Note: every value here is a machine-learned estimate of the named method's result; none was calculated or measured. Some random noise has been added.

System: a layer of In(101) on a substrate of Ti-terminated Mn5Si3-type Ti5Si3(0001) with sulfur impurities at 2.1e14 cm⁻² sandwiched between them (remark: this method has passed no lab check, and failed one on pairs that react); functional: surrogate r2SCAN+rVV10; separation energy per unit area (after relaxation, impurity kept on the side that minimizes the energy): about 1.7 J/m2.
We report the surrogate r2SCAN+rVV10 relaxed separation energy per unit area for the Pb(001)/TiO2-terminated cubic perovskite-type SrTiO3(001) interface with 6.6 chlorine atoms per square nanometre (remark: this method failed a lab check: a work of adhesion's change between two substrates) as about 0.8 J/m2.
If you need the film-substrate work of separation (including relaxation, with the impurity remaining on the surface where it is more stable) for delafossite-type PdCoO2(01-12) covered first with 13.9 atoms of boron per square nanometre and then with Ag(001) (remark: this method has passed no lab check, and failed one on pairs that react), surrogate r2SCAN+rVV10 gives 1.61 J/m2.
System: the Ru(0001)/HfO2(001) (baddeleyite type) junction incorporating nitrogen at 5.1 atoms per nm² (remark: this method failed a lab check: a work of adhesion's change between two substrates); functional: surrogate r2SCAN+rVV10; relaxed interfacial work of separation: about 1.6 J/m2.
For the AgMg(110)/aluminium diboride-type ScB2(10-11) junction incorporating zirconium at a coverage of 0.83 ML (remark: not checked against measurements), surrogate r²SCAN gives the film-substrate work of separation (including relaxation, with the impurity remaining on the surface where it is more stable) as 2.04 J/m2.
If you need the relaxed work of separation for the V(110)/spinel-type MgAl2O4(001) stack with 1.2e15 oxygen atoms per square centimetre between the layers (remark: this method failed a lab check: a work of adhesion's change between two substrates), surrogate r2SCAN+rVV10 gives 0.80 J/m2.
Our surrogate r²SCAN estimate of the relaxed work of separation (impurity left on the energetically preferred surface) for anti-CdI2-type Ta2C(01-11) covered first with 4.3 atoms of chlorine per square nanometre and then with Sr(111) (remark: not checked against measurements) is 1.25 J/m2.
For CrB-type VB(111) covered first with 11.4 atoms/nm² of aluminum and then with Pd(111) (remark: this method has passed no lab check, and failed one on pairs that react), the film-substrate work of separation (including relaxation, with the impurity remaining on the surface where it is more stable) at the surrogate r2SCAN+rVV10 level of theory is 2.95 J/m2.
With exchange and correlation described by surrogate r2SCAN+rVV10, the work of adhesion (energy per area to part the interface into relaxed surfaces, leaving the impurity where the energy is lower) for CuPd(110) deposited over 2.8 carbon atoms per square nanometre on In2O3(110) (bixbyite type) (remark: this method failed a lab check: a work of adhesion's change between two substrates) is 1.8 J/m2.
According to surrogate r2SCAN+rVV10, the separation energy per unit area (after relaxation, impurity kept on the side that minimizes the energy) for an overlayer of Fe(110) on Pt-terminated delafossite-type PtCoO2(0001) with 2.9e14 boron atoms per square centimetre at the buried interface (remark: this method has passed no lab check, and failed one on pairs that react) equals 6.0 J/m2.
When the Ag(111)/SrO-terminated cubic perovskite-type SrTiO3(001) interface after the addition of an amount of carbon equivalent to 0.42 ML (remark: this method failed a lab check: a work of adhesion's change between two substrates) is treated with surrogate r2SCAN+rVV10, the interfacial work of separation (both surfaces relaxed, impurity retained by the one that binds it more strongly) is 1.3 J/m2.
In the case of an overlayer of TiN(001) on Si-terminated A15-type V3Si(111) with 4.4 chlorine atoms per square nanometre at the buried interface (remark: this method has passed no lab check, and failed one on pairs that react), the work of adhesion (energy per area to part the interface into relaxed surfaces, leaving the impurity where the energy is lower) from surrogate r2SCAN+rVV10 is 0.28 J/m2.
Note that the surrogate r2SCAN+rVV10 relaxed interfacial work of separation for the Mo(110)-on-C-terminated ζ-Fe2N-type W2C(110) interface carrying 3.8 atoms of hydrogen per square nanometre (remark: this method has passed no lab check, and failed one on pairs that react) is 3.8 J/m2.
With the surrogate r²SCAN functional, the relaxed separation work (lower of the values for leaving the impurity on the film or on the substrate) for Ir(111) on rutile-type RuO2(101) with silicon at 0.67 monolayer coverage where the two meet (remark: not checked against measurements) works out to about 3.1 J/m2.
